Output of a DFT surrogate for real and hypothetical materials:

amorphous SiO2/HfO2 stack with an oxide layer whose cations are 75% vanadium and 25% protactinium by ML-DFT-r2SCAN (remark: a learned potential made the glass; this method failed a lab check; the HfO2 is largely crystalline) => ΔV_T -0.247 V